Estimates from a network trained on simulations for possibly hypothetical materials

Calculations on BaMnAsF (space group P4/nmm) with ML-GW (G0W0@r2SCAN) yield a predicted VBM–CBM gap of 1.86 eV.